Machine-learning estimates, not calculations

compound  functional  W_sep [J/m2]
Ca3PN (110) on BP (100)  ML-estimated r2SCAN+rVV10  1.34
P-3m1 MgO2H2(0001) on P42/mnm ZnF2(101)  ML-estimated r2SCAN+rVV10  0.42